Machine-learning estimates, not calculations

Crystal & Theory & Remark & Work of separation (WoS) [J m-2] \\
\hline
ZnPdF$_{6}$(0001)/SeO$_{2}$(100) interface & ML-predicted r²SCAN+rVV10 & - & 0.2 \\
PtTe$_{2}$(0001)/CoAl(100) interface & ML-predicted r²SCAN+rVV10 & - & 2.6 \\
Li(111)/ThCl$_{4}$(100) interface & ML-predicted r²SCAN+rVV10 & this method failed a lab check: work of separation & 0.6 \\
Y$_{2}$SiO$_{5}$(11$\bar{1}$)/Mg$_{2}$Sn(111) interface & ML-predicted r²SCAN+rVV10 & - & 1.1 \\
V$_{6}$Si$_{5}$(011)/ThCl$_{4}$(100) interface & ML-predicted r²SCAN+rVV10 & this method failed a lab check: work of separation & 0.6 \\
ZrW$_{2}$(100)/Ir(110) interface & ML-predicted r²SCAN+rVV10 & - & 6.5 \\
LaSb(100)/Tm$_{2}$O$_{2}$S(0001) interface & ML-predicted r²SCAN+rVV10 & this method failed a lab check: work of separation & 0.9 \\
Im-3m Cr(100) on F-43m GaP(100) & ML-predicted r²SCAN+rVV10 & this method failed a lab check: work of separation & 2.8 \\
MgAu(111)/Ni$_{2}$Ge(100) interface & ML-predicted r²SCAN+rVV10 & - & 2.4 \\
Lu(10$\bar{1}$1)/Pt(110) interface & ML-predicted r²SCAN+rVV10 & - & 5.9 \\
Re(0001)/Cu$_{2}$CdSnTe$_{4}$(101) interface & ML-predicted r²SCAN+rVV10 & this method failed a lab check: work of separation & 2.2 \\
ZrPtGe(100)/KMgF$_{3}$(100) interface & ML-predicted r²SCAN+rVV10 & this method failed a lab check: work of separation & 1.2 \\